Crystal & Space group & System & Functional & Remark & Result \\
\hline
tetragonal CaMgPt₂Ga(100) surface & I-4m2, #119 & - & ML-r2SCAN & - & vacuum work function 3.76 eV \\
orthorhombic MgAg₅Al₂ & Immm, #71 & - & ML-r2SCAN & - & E_f -0.02 eV/atom \\
triclinic NaAsP₂O₇ & P-1, #2 & - & ML-HSE06, on the structure from r2SCAN & - & ε∞ (HSE06) 2.62 \\
cubic MgIr₂O₄(210) surface & Fd-3m, #227 & - & ML-RPBE & - & E_ads(H) from RPBE -0.85 eV \\
film of platinum silicide (101) [Pnma] on barium molybdate (112) [I4₁/a], coincidence cell 2 & - & - & ML-r2SCAN+rVV10 & this method failed a lab check & work per unit area to separate the interface into two free surfaces 0.83 J/m2 \\
orthorhombic sodium orthotantalate & Fmmm, #69 & - & ML-r2SCAN & - & hole effective mass 4.4 m_e \\
Te₀.₃₄Se₀.₆₆ glass & - & - & ML-r2SCAN & a learned potential made the glass & DC dielectric constant 18.8 \\
monoclinic CaLa₂CoO₆ & P2₁/c, #14 & - & ML-r2SCAN+U & - & hole effective mass 4.7 m_e \\
BaCa2LaPO3 & P1 & (001) surface, from the bulk band edges & ML-r2SCAN & - & ionization potential (IP) 2.13 eV \\
rhombohedral NaLa₁₂Sn₂VO₂₄ & R3, #146 & - & ML-r2SCAN & - & electronic contribution to the dielectric constant from r2SCAN 4.21 \\
Ir & Fm-3m & dilute Ta solute & ML-r2SCAN & - & dissolution energy from the elemental solute -2.35 eV \\
triclinic V₃Se₅ & P-1, #2 & - & ML-r2SCAN & - & average linear thermal expansion coefficient at 300 K 13.6 10⁻⁶/K \\
orthorhombic Rb₃CuHg₂(103) surface & Immm, #71 & - & ML-r2SCAN & - & surface energy 0.16 J/m2 \\
orthorhombic Ba₃SrBi₂S & Immm, #71 & - & ML-r2SCAN+rVV10 & - & average electron effective mass 0.275 m_e \\
3C-SiC with an amorphous Sc₀.₇Ti₀.₃O₁.₂N₀.₃ overlayer & - & - & ML-r2SCAN with hybrid band edges & a learned potential made the glass; this method failed a lab check & conduction band offset (CBO, barrier for electrons) 1.42 eV \\
cubic Li₃NiN & Pm-3m, #221 & - & ML-r2SCAN & - & bulk modulus K 70 GPa \\